# Learned estimates of DFT results for known or invented materials

We ran ML-r2SCAN+rVV10 on the Pt$_{2}$Si(101)–Nb(110) interface (remark: this method failed a lab check) and found that its work of separation is 3.9 J/m².
When the YAlO$_{3}$(100)–Ga(010) interface is calculated with ML-r2SCAN+rVV10 (remark: this method failed a lab check), the work of separation is 1.1 J/m².